Property summary for Ca$_3$LaCoReWO$_{12}$ [R$\bar{3}$m]: ML-estimated lattice parameter c, 21.89 Å.
Property summary for YCo3NiGe [P6/mmm]: ML-estimated lattice parameter c, 5.39 Å.
Property summary for Al$_2$GeFe$_3$ [P6$_3$/mmc]: ML-estimated lattice parameter c, 13.48 Å.
Property summary for TiW1.6Mn0.4Si2 [I4/mmm]: ML-estimated lattice parameter c, 5.21 Å.
Property summary for Er$_2$PtAl$_4$Ge$_2$ [I4/mmm]: ML-estimated lattice parameter c, 20.93 Å.